These calculated values have been blurred a little, so none is exact.

Approximate r²SCAN predicts the (2-/3-) level relative to the valence band maximum for a vacant aluminum site in theta-aluminum(III) oxide (remark: v_Al(-3) may not be converged) to be 1.7 eV.
The approximate r²SCAN data give the (-/2-) level relative to the valence band maximum for oxygen-site fluorine adjacent to oxygen-site nitrogen in monoclinic ordered Hf0.5Zr0.5O2 (Pc, ordered arrangement of the alloy atoms) as 4.7 eV.
Approximate PBE0 | a silicon-on-nitrogen antisite defect adjacent to silicon-site titanium in beta-trisilicon tetranitride (remark: some electrons of Si_N–Ti_Si(-3) may be the host's own) | (2-/3-) level relative to the valence band maximum | about 5.9 eV
Question: For silicon-site tin adjacent to a vacant oxygen site in low quartz (silicon(IV) oxide), what is the (0/-) level relative to the valence band maximum in approximate HSE06? Answer: 6.73 eV.
The approximate HSE06 (2-/3-) level relative to the valence band maximum for gallium-site zinc adjacent to a vacant gallium site in zinc-blende gallium(III) antimonide is about 0.51 eV.
The approximate HSE06 (0/2-) level relative to the valence band maximum for boron-site carbon adjacent to boron-site magnesium in c-boron nitride is about 5.27 eV.
The (2-/3-) level relative to the valence band maximum obtained with approximate PBE0 for zirconium-site germanium adjacent to zirconium-site titanium in baddeleyite (zirconium(IV) oxide) is about 4.50 eV.
With exchange and correlation described by approximate PBE0, the (0/-) level relative to the valence band maximum for C on O's site next to La on Hf's site in monoclinic HfO2 (P21/c) is 4.33 eV.
The table lists the approximate PBE0 (0/-) level relative to the valence band maximum for hafnium-site gallium in monoclinic ordered Hf0.5Zr0.5O2 (Pc, ordered arrangement of the alloy atoms) as about 1.19 eV.
The (-/2-) level relative to the valence band maximum obtained with approximate HSE06 for calcium-site sodium adjacent to fluorine-site oxygen in cubic calcium difluoride (Fm-3m) is about 5.24 eV.
Result for F on O's site next to N on O's site in HfZrO4 (Pc, an ordered alloy), approximate r²SCAN level, (2+/0) level relative to the valence band maximum: about 1.03 eV.
As for Mg on C's site next to a vacancy of C in C (Fd-3m), the (0/-) level relative to the valence band maximum with approximate r²SCAN comes out at about 1.8 eV.
For the (+/-) level relative to the valence band maximum of C on O's site next to Ca on Al's site in α-Al2O3 (R-3c), approximate PBE0 yields about 4.10 eV.
